# Neural-network predictions for materials that may not exist (not first-principles results)

Crystal	Space group	Case	Functional	E_ads(C) from r2SCAN [eV]
CaPt8Cr22Zn	P4/mmm	(111) surface plane	ML-r2SCAN meta-GGA	1.38